* BaNb4O11 (space group No. 182), neutral missing niobium atom (V_Nb), Nb-rich: ML-r2SCAN meta-GGA E_form 13.92 eV
* SrAc2O4 (space group No. 62), neutral missing actinium atom (V_Ac), Ac-rich: ML-r2SCAN meta-GGA E_form 11.07 eV
* Ba2PtZrO6 (space group R-3), neutral O vacancy, O-rich: ML-r2SCAN meta-GGA E_form 3.56 eV
* Mn4PdB (space group No. 2), neutral missing palladium atom (V_Pd), Pd-rich: ML-r2SCAN meta-GGA E_form 2.07 eV
* Co2GeS4 (space group No. 31), neutral missing sulfur atom (V_S), S-rich: ML-r2SCAN+rVV10 E_form 2.06 eV
* Zn12Zr35Nb25 (space group No. 12), neutral missing zinc atom (V_Zn), Zn-rich: ML-r2SCAN meta-GGA E_form 1.94 eV
* Ca2Mg(BO3)2 (space group No. 12), neutral missing oxygen atom (V_O), O-rich: ML-r2SCAN meta-GGA E_form 6.59 eV
* Cr2ZnC (space group No. 194), neutral missing carbon atom (V_C), C-rich: ML-r2SCAN meta-GGA E_form 1.59 eV
* Sr4CoTa2NbO12 (space group No. 166), neutral missing oxygen atom (V_O), O-rich: ML-r2SCAN meta-GGA E_form 6.04 eV
* NdEr3S6 (space group No. 11), neutral missing erbium atom (V_Er), Er-rich: ML-r2SCAN meta-GGA E_form 8.84 eV
* CaSnSe2 (space group No. 166), neutral missing tin atom (V_Sn), Sn-rich: ML-r2SCAN meta-GGA E_form 0.68 eV
* Ta2CoSe5 (space group Cmcm), neutral Co vacancy, Co-rich: ML-r2SCAN+rVV10 E_form 0.88 eV
* CaPd2Ge (space group No. 62), neutral missing germanium atom (V_Ge), Ge-rich: ML-r2SCAN+rVV10 E_form 2.27 eV
* ZrTm3C4 (space group R-3m), neutral C vacancy, C-rich: ML-r2SCAN meta-GGA E_form -0.38 eV
* Zr2Rh2In (space group No. 127), neutral missing zirconium atom (V_Zr), Zr-rich: ML-r2SCAN meta-GGA E_form 3.39 eV
* ScAuN2 (space group No. 166), neutral missing nitrogen atom (V_N), N-rich: ML-r2SCAN meta-GGA E_form 0.92 eV
* Cs6CaV2O8Te (space group P-3m1), neutral Te vacancy, Te-rich: ML-r2SCAN meta-GGA E_form 3.21 eV
* Ga8BiSn7 (space group No. 216), neutral missing bismuth atom (V_Bi), Bi-rich: ML-r2SCAN meta-GGA E_form 1.76 eV
* silicon nitride (Si3N4) (space group No. 176), neutral missing nitrogen atom (V_N), N-rich: ML-r2SCAN meta-GGA E_form 5.92 eV
* TaNbB4 (space group No. 191), neutral missing boron atom (V_B), B-rich: ML-DFT-LDA E_form 0.07 eV
* LiAlAs2 (space group No. 113), neutral missing arsenic atom (V_As), As-rich: ML-r2SCAN meta-GGA E_form 2.28 eV
* Hf7TiO16 (space group No. 111), neutral missing titanium atom (V_Ti), Ti-rich: ML-r2SCAN meta-GGA E_form 14.31 eV
* BaLa2Al2TiO9 (space group No. 158), neutral missing oxygen atom (V_O), O-rich: ML-r2SCAN meta-GGA E_form 6.38 eV
* Cu2SnTeS2 (space group No. 44), neutral missing copper atom (V_Cu), Cu-rich: ML-r2SCAN meta-GGA E_form 0.40 eV